Output of a DFT surrogate for materials that may not exist

With an ML model of a dielectric-dependent hybrid + spin-orbit coupling, we obtain for β-La1.25In0.25Ga0.5O3/β-Al1.5In0.25Ga0.25O3 on β-Al1.5In0.5O3(001) (remark: this method failed a lab check) an Ev(β-La1.25In0.25Ga0.5O3) - Ev(β-Al1.5In0.25Ga0.25O3) of 0.45 eV.